# Estimates from a network trained on simulations

Within ML-DD-RSH-CAM, Mn incorporated on the Ca sublattice (MnCa) in CaGaFe3AgSe11 [#14] (remark: further charges may be stable) is found to have a trap level Et − Ev (+1/0) of 0.09 eV. Within ML-HSE, Te on N's site in Zn3MoN4 [I-42m] (remark: further charges may be stable) is found to have a trap level Et − Ev (+1/0) of 2.47 eV. A Bi-site vacancy (VBi) in CsSnBi [#62] was studied in ML-r2SCAN with HSE06 band edges (remark: further charges may be stable), where its trap level Et − Ev (+1/0) equals 0.77 eV. Within ML-r2SCAN with HSE06 band edges, Be on B's site in LiZnBO3 [P-1] (remark: further charges may be stable) is found to have a trap level Et − Ev (+1/0) of 0.81 eV. Within ML-r2SCAN with HSE06 band edges, Dy incorporated on the Sr sublattice (DySr) in Sr5GeP2 [#33] (remark: further charges may be stable; 4f levels left out) is found to have a trap level Et − Ev (+1/0) of 0.99 eV. Within ML-HSE, Ge incorporated on the P sublattice (GeP) in cadmium diphosphide (CdP2) [#33] (remark: further charges may be stable) is found to have a trap level Et − Ev (+1/0) of 0.20 eV. Within ML-DD-RSH-CAM, Mn on Mg's site in SrLaMgTaO6 [Pc] (remark: further charges may be stable) is found to have a trap level Et − Ev (+1/0) of 3.60 eV. Ge incorporated on the Al sublattice (GeAl) in Ga3AlO6 [#148] was studied in ML-HSE (remark: further charges may be stable), where its trap level Et − Ev (+1/0) equals 5.21 eV. Within ML-r2SCAN+rVV10 with HSE06 band edges, interstitial Li in LiRaAs [P-6m2] (remark: further charges may be stable) is found to have a trap level Et − Ev (+1/0) of 1.01 eV. A Nd-on-Rb antisite (NdRb) in RbNdSe2 [#166] was studied in ML-r2SCAN+rVV10 with HSE06 band edges (remark: further charges may be stable; 4f levels left out), where its trap level Et − Ev (+1/0) equals 2.58 eV. Within ML-r2SCAN+rVV10 with HSE06 band edges, Sb incorporated on the Sn sublattice (SbSn) in TiSnO3 [#11] (remark: further charges may be stable) is found to have a trap level Et − Ev (+1/0) of 2.28 eV. Within ML-r2SCAN+rVV10 with HSE06 band edges, Si incorporated on the Al sublattice (SiAl) in B3 aluminium antimonide (remark: further charges may be stable) is found to have a trap level Et − Ev (+1/0) of 1.46 eV. A H interstitial defect (H_i) in InAlN2 [#33] was studied in ML-r2SCAN with HSE06 band edges (remark: further charges may be stable), where its trap level Et − Ev (+1/0) equals 2.73 eV. Al on Zn's site in Mg2ZnSe2S [Cmc21] was studied in ML-DD-RSH-CAM (remark: further charges may be stable), where its trap level Et − Ev (+1/0) equals 4.23 eV. B incorporated on the Mg sublattice (BMg) in Mg2TeSe [#156] was studied in ML-r2SCAN+rVV10 with HSE06 band edges (remark: further charges may be stable), where its trap level Et − Ev (+1/0) equals 1.71 eV. Within ML-r2SCAN with HSE06 band edges, Cl incorporated on the O sublattice (ClO) in aluminium tantalate (AlTaO4) [#12] (remark: further charges may be stable) is found to have a trap level Et − Ev (+1/0) of 4.74 eV. Ca incorporated on the Sn sublattice (CaSn) in YCuSnS3 [#63] was studied in ML-HSE (remark: further charges may be stable), where its trap level Et − Ev (+1/0) equals 0.01 eV. In on Sr's site in SrMg2In6Se12 [P-3m1] was studied in ML-DD-RSH-CAM (remark: further charges may be stable), where its trap level Et − Ev (+1/0) equals 1.47 eV. Within ML-r2SCAN with HSE06 band edges, an O self-interstitial (O_i) in Y4Zr3O12 [#2] (remark: further charges may be stable) is found to have a trap level Et − Ev (+1/0) of 0.93 eV. Within ML-HSE, interstitial H in InVO4 [Cmcm] (remark: further charges may be stable) is found to have a trap level Et − Ev (+1/0) of 2.98 eV. F incorporated on the O sublattice (FO) in stannic oxide (SnO2) [#60] was studied in ML-r2SCAN with HSE06 band edges (remark: further charges may be stable), where its trap level Et − Ev (+1/0) equals 3.09 eV. A H interstitial defect (H_i) in monoclinic strontium metaniobate was studied in ML-DD-RSH-CAM (remark: further charges may be stable), where its trap level Et − Ev (+1/0) equals 4.95 eV. Vanadium incorporated on the Co sublattice in Ga3CoO6 [#2] was studied in ML-r2SCAN with HSE06 band edges (remark: further charges may be stable), where its trap level Et − Ev (+1/0) equals 2.55 eV. Within ML-r2SCAN with HSE06 band edges, W incorporated on the Ta sublattice (WTa) in yttrium orthotantalate (YTaO4) [#15] (remark: further charges may be stable) is found to have a trap level Et − Ev (+1/0) of 3.88 eV. A P self-interstitial (P_i) in GaPSe2S2 [#16] was studied in ML-r2SCAN+rVV10 with HSE06 band edges (remark: further charges may be stable), where its trap level Et − Ev (+1/0) equals 1.06 eV. A La-on-O antisite (LaO) in LaGa3O6 [#62] was studied in ML-HSE (remark: further charges may be stable), where its trap level Et − Ev (+1/0) equals 4.05 eV. Cl on O's site in AlTiTaO6 [Pnc2] was studied in ML-HSE (remark: further charges may be stable), where its trap level Et − Ev (+1/0) equals 3.79 eV. Ni incorporated on the Zn sublattice (NiZn) in Mg2CdZn2Te5 [#5] was studied in ML-HSE (remark: further charges may be stable), where its trap level Et − Ev (+1/0) equals 0.01 eV. Within ML-HSE, S incorporated on the Sb sublattice (SSb) in arsenopyrite-type rhodium diantimonide (remark: further charges may be stable) is found to have a trap level Et − Ev (+1/0) of 0.16 eV. Within ML-HSE, Si incorporated on the Al sublattice (SiAl) in ZnInAlO4 [#160] (remark: further charges may be stable) is found to have a trap level Et − Ev (+1/0) of 3.51 eV. A Pb-site vacancy (VPb) in Cs2Li14Pb3O14 [#71] was studied in ML-r2SCAN with HSE06 band edges (remark: further charges may be stable), where its trap level Et − Ev (+1/0) equals 1.36 eV. Nickel-site holmium in NiPb4S4 [P-43m, No. 215] was studied in ML-HSE (remark: further charges may be stable; 4f levels left out), where its trap level Et − Ev (+1/0) equals 0.89 eV.